Estimates for ideal, clean interfaces

| formula | method | remark | result |
|---|---|---|---|
| Hf2Si(101) [I4/mcm]/MgF2(100) [P42/mnm] interface | ML-r2SCAN+rVV10 | this method failed a lab check: work of separation | ideal work of separation (W_sep) 0.7 J/m² |
| R-3m MoB2(10-11) on P63/mmc Mo2GaC(0001) | ML-r2SCAN+rVV10 | - | ideal work of separation (W_sep) 5.8 J/m² |
| film of Fe(110) on TiC(110) | ML-r2SCAN+rVV10 | this method has passed no lab check, and failed one on pairs that react | separation work 4.7 J/m² |
| FeCo(110) [Pm-3m]/NbSi2(10-10) [P6222] interface | ML-r2SCAN+rVV10 | - | ideal work of separation (W_sep) 4.1 J/m² |
| P63/mmc Hf(0001) on Pm-3m SrTiO3(100) | ML-r2SCAN+rVV10 | this method failed a lab check: work of separation | ideal work of separation (W_sep) 3 J/m² |
| Pmmn CuTe(001) on P63mc ZnS(10-10) [4H polytype] | ML-r2SCAN+rVV10 | this method failed a lab check: work of separation | ideal work of separation (W_sep) 0.3 J/m² |
| film of Cu(111) on β-silicon nitride-type Si3N4(0001) | ML-r2SCAN+rVV10 | this method failed its lab check | separation work 1.5 J/m² |
| PdGa(100) [P213]/ZrIr3(100) [Pm-3m] interface | ML-r2SCAN+rVV10 | - | ideal work of separation (W_sep) 3.8 J/m² |
| Rh(100) [Fm-3m]/CaSb2O6(10-12) [P-31m] interface | ML-r2SCAN+rVV10 | this method failed a lab check: work of separation | ideal work of separation (W_sep) 1.7 J/m² |
| MnPS3(001) [C2/m]/Mg3Nb6O11(0001) [P-3m1] interface | ML-r2SCAN+rVV10 | - | ideal work of separation (W_sep) 0.8 J/m² |
| Cr(100) [Im-3m]/Al2O3(100) [C2/m] interface | ML-r2SCAN+rVV10 | this method failed a lab check: work of separation | ideal work of separation (W_sep) 1.3 J/m² |
| V2GaC(0001) [P63/mmc]/Mg3Sb2(0001) [P-3m1] interface | ML-r2SCAN+rVV10 | this method failed a lab check: work of separation | ideal work of separation (W_sep) 2.7 J/m² |
| LaRh2(110) [Fd-3m]/AlSb(110) [F-43m] interface | ML-r2SCAN+rVV10 | this method failed a lab check: work of separation | ideal work of separation (W_sep) 2.2 J/m² |
| TaMoN(001) [P4/nmm]/Ba2Nb5O9(001) [P4/mmm] interface | ML-r2SCAN+rVV10 | - | ideal work of separation (W_sep) 2.1 J/m² |
| RuAl(110) [Pm-3m]/Li3P(0001) [P63/mmc] interface | ML-r2SCAN+rVV10 | this method failed a lab check: work of separation | ideal work of separation (W_sep) 1.4 J/m² |
| Im-3m Li(100) on Fm-3m Pt(110) | ML-r2SCAN+rVV10 | - | ideal work of separation (W_sep) 4.1 J/m² |